Estimated by a model fitted to DFT

{"formula": "argutite (germanium oxide)", "case": "phosphorus–tellurium complex (PGe–TeO)", "xc": "ML-estimated HSE", "pair binding energy ((P_Ge–Te_O)[+] formed from P_Ge[+] + Te_O[0], positive means attraction) [eV]": 0.45}